Source of all values: a machine-learned model estimating the named method's output, not calculations or measurements. Some random noise has been added.

For a single Au adatom and an extra S atom on the monolayer side by side in single-layer tungsten disulfide, we find the ML-estimated HSE06 hybrid DFT defect binding energy (pair and separate parts all uncharged, positive means bound) to be 1.8 eV.
With the ML-estimated HSE06 hybrid DFT functional, the binding energy (positive if they attract) (between neutral defects) for Mo$_{i}$-Cr$_{Ce}$ in ceria (CeO$_{2}$) works out to about 3.09 eV.
Turning to a defect pair of a vanadium interstitial defect and a Pt interstitial defect in gallium arsenide, the ML-estimated HSE06 hybrid DFT E$_b$ for neutral defects (isolated defects minus complex) amounts to about 1.1 eV.
The entry for the barium–beryllium complex (Ba_Si–Be_Si) in 4H-silicon carbide records the ML-estimated HSE06 hybrid DFT E_bind (neutral pair from neutral constituents, isolated defects minus complex) as about 1.6 eV.
In ML-estimated HSE06 hybrid DFT, the binding energy (separated minus paired, all defects neutral) associated with an extra Cu atom on the monolayer and the As_W substitutional defect on neighbouring sites in single-layer tungsten disulfide is 2.65 eV.
The predicted binding energy (positive if they attract) (between neutral defects) for Ti on Cu's site next to interstitial Nb in Cu2O (Pn-3m), using ML-estimated HSE06 hybrid DFT, is 1.11 eV.
The short answer is that the ML-estimated HSE06 hybrid DFT binding energy Eb (isolated defects minus complex) for neutral pair from neutral constituents for the Na_i-Se_N complex in β-Si3N4 (P6_3/m) is 0.44 eV.
Q: What is the ML-estimated HSE06 hybrid DFT binding energy (positive if they attract) (between neutral defects) for Cr on Si's site next to Hf on N's site in Si2N2O (Cmc21)? A: 2.8 eV.
In the case of the nearest-neighbour pair of La on the W sublattice and a vacancy on the W sublattice in single-layer tungsten diselenide, the pair dissociation energy (energy needed to split the neutral pair into isolated neutral defects) from ML-estimated HSE06 hybrid DFT is 1.17 eV.
According to ML-estimated HSE06 hybrid DFT, the binding energy (positive if they attract) (between neutral defects) for the S–Y complex (S_O–Y_Zn) in ZnGaInO4 (P2/m, no. 10, long-range-ordered alloy) equals -0.34 eV.
Density functional theory with ML-estimated HSE06 hybrid DFT puts the neutral-pair binding energy for single-layer tungsten disulfide with Hf at a site normally held by W sitting right next to one Ba atom in place of a host W atom at about 0.34 eV.
Property: pair binding energy for neutral pair from neutral constituents (positive = bound); system: As at the S position paired with Sn at the Mo position in molybdenite (MoS₂) (No. 194); ML-estimated HSE06 hybrid DFT value: about 0.1 eV.
The ML-estimated HSE06 hybrid DFT result for the pair binding energy (neutral charge states, negative if unbound) of the nearest-neighbour configuration of Al on the Mo sublattice and an extra vanadium atom on the monolayer in single-layer molybdenum disulfide is 2.9 eV.
With ML-estimated HSE06 hybrid DFT, the Eb (neutral pair from neutral constituents, positive means attraction) for nickel in an interstitial position paired with hafnium in an interstitial position in zinc monoselenide is 1.36 eV.
Entry for Ru on Ca's site next to interstitial Ti in CaF2 (Fm-3m): ML-estimated HSE06 hybrid DFT binding energy (positive if they attract) (between neutral defects) = 4.70 eV.
Within the ML-estimated HSE06 hybrid DFT approximation, the pairing energy (isolated neutral defects minus neutral pair, positive if bound) for a single Cr adatom next to Al occupying one W site in single-layer tungsten diselenide takes the value about 3.0 eV.
Going by ML-estimated HSE06 hybrid DFT, the binding energy Eb (energy cost of separating the pair) for neutral defects for the complex formed by a missing In atom and a F-for-As substitution in CuAu-I ordered In₀.₅Ga₀.₅As (modeled as an ordered alloy) should be 1.96 eV.
